Estimated by a model fitted to DFT

Pnma Pt2Ge3(001) on P63/mmc PtSn(10-10) | ML-predicted r²SCAN+rVV10 | work of separation per unit area 1.9 J/m^2
ZnO (101̄0) (P6₃mc)/MgSiN₂ (100) (Pna2₁) junction | ML-predicted r²SCAN+rVV10 | work of separation per unit area 3.6 J/m^2